formula  space group  method  remark  result
amorphous Ta67Sb25W8 oxide  -  ML-r2SCAN with HSE06's shift  a learned potential made the glass; this method failed a lab check  predicted Tauc band gap 4.40 eV
As2CaPt4  P42/mnm  ML-r2SCAN meta-GGA  -  predicted bandgap 0.00 eV